Calculated results with some random noise added

Crystal	Space group	Case	Theory	Acceptor ionization energy (0/−) [eV]
monoclinic hafnium oxide	P2₁/c	defect pair of a F dopant on an O site and a Si dopant on a Hf site	approximate HSE	4.61